Estimates from a network trained on simulations:

With ML-r2SCAN, we obtain for the (1 3 0) facet of orthorhombic MgO₃Pb (space group Cmcm) an E_vac − E_VBM of 6.01 eV.